ML-r2SCAN meta-GGA predicts that HfCu4Zn (space group C2/m, No. 12) has an elastic constant (C44) of 67 GPa.

ML-r2SCAN meta-GGA gives Ru3P2 (space group P-3m1, No. 164) an elastic constant (C44) of 87 GPa.

ML-r²SCAN+rVV10 predicts that Rb10La7TeAu3S16 (space group P21, No. 4) has an elastic constant (C44) of 16 GPa.

ML-r2SCAN meta-GGA predicts that Sr2Ni3ZnAs4 (space group P-4m2, No. 115) has an elastic constant (C44) of 51 GPa.

ML-r2SCAN meta-GGA gives MoNi14Cu (space group R3m, No. 160) an elastic constant (C44) of 87 GPa.

ML-r2SCAN meta-GGA predicts that Hf2InN2 (space group P-3m1, No. 164) has an elastic constant (C44) of 58 GPa.

ML-r2SCAN meta-GGA gives CaGe3 (space group I4/mmm) an elastic constant (C44) of 34 GPa.

ML-r2SCAN meta-GGA predicts that AgInGe2O6 (space group C2/c) has an elastic constant (C44) of 41 GPa.

ML-r2SCAN meta-GGA gives K2SO3 (space group P-3, No. 147) an elastic constant (C44) of 15 GPa.

ML-r2SCAN meta-GGA gives Pd4AuBi (space group C2/m, No. 12) an elastic constant (C44) of 40 GPa.

ML-r2SCAN meta-GGA predicts that Y4Ir3Pd (space group P4/mmm, No. 123) has an elastic constant (C44) of 47 GPa.

ML-r²SCAN+U gives TiMn2PS4O4 (space group P4/mmm, No. 123) an elastic constant (C44) of 20 GPa.

ML-r²SCAN+U gives CdMnSiO5 (space group P-1, No. 2) an elastic constant (C44) of 68 GPa.

ML-r2SCAN meta-GGA gives Mn7V14Zn4Pd10 (space group R3m) an elastic constant (C44) of 60 GPa.

ML-r2SCAN meta-GGA predicts that Y15Cu5Sn9Ir6 (space group C2) has an elastic constant (C44) of 47 GPa.

ML-r2SCAN meta-GGA predicts that ZrNb2As (space group Cmcm, No. 63) has an elastic constant (C44) of 87 GPa.

ML-r2SCAN meta-GGA predicts that Lu2ZnGe2Ir14Au8 (space group Cm, No. 8) has an elastic constant (C44) of 67 GPa.

ML-r2SCAN meta-GGA gives Sb2Ni7 (space group R-3m, No. 166) an elastic constant (C44) of 54 GPa.

ML-r2SCAN meta-GGA predicts that MnCoAs (space group P4/nmm, No. 129) has an elastic constant (C44) of 58 GPa.

ML-r²SCAN+rVV10 predicts that BiCeF8 (space group P21/m, No. 11) has an elastic constant (C44) of 23 GPa.

ML-r²SCAN+rVV10 predicts that C18H10Ba2AgO14 (space group P-1) has an elastic constant (C44) of 12 GPa.

ML-r2SCAN meta-GGA gives ZnInRuRh (space group Pbcm, No. 57) an elastic constant (C44) of 95 GPa.

ML-r2SCAN meta-GGA predicts that Cs2GeS3 (space group Cmce, No. 64) has an elastic constant (C44) of 6 GPa.

ML-r2SCAN meta-GGA gives Hf3P2CuZn3 (space group P-62m, No. 189) an elastic constant (C44) of 103 GPa.

ML-r2SCAN meta-GGA gives CaGaSi (space group P-6m2, No. 187) an elastic constant (C44) of 39 GPa.

ML-r²SCAN+rVV10 and r²SCAN gives ZrF2 (space group R3m, No. 160) an elastic constant (C44) of 17 GPa.

ML-r2SCAN meta-GGA gives Ba2Ti3Al2Ge4Pd4 (space group P4/mmm, No. 123) an elastic constant (C44) of 36 GPa.

ML-r2SCAN meta-GGA predicts that Y2Pd5Pt (space group Pbam, No. 55) has an elastic constant (C44) of 73 GPa.

ML-r2SCAN meta-GGA predicts that Nb3Ni4Ga2 (space group C2/m, No. 12) has an elastic constant (C44) of 82 GPa.

ML-r2SCAN meta-GGA predicts that HfPt4Zn3 (space group P-6m2, No. 187) has an elastic constant (C44) of 50 GPa.

ML-r²SCAN+rVV10 predicts that Mn2TiSe6 (space group P-3m1, No. 164) has an elastic constant (C44) of 12 GPa.

ML-r2SCAN meta-GGA predicts that CsRh5Se8 (space group C2/m, No. 12) has an elastic constant (C44) of 32 GPa.